Rb4Ba3H10 (space group I4/mmm)
functional: ML-r²SCAN shifted to the HSE06 gap
long-wavelength birefringence: 0.0049